# Estimates from a network trained on simulations for materials that may not exist

MgGaFe4Sn2Pt4 (space group R-3m) by ML-r2SCAN => predicted band gap with SOC 0.0 eV